A fitted model's guesses for real and hypothetical materials (not calculations)

According to ML-r²SCAN+rVV10, MoSi2N4 monolayer supported on Fe(110) has an unrelaxed interfacial cleavage energy of 0.44 J/m2.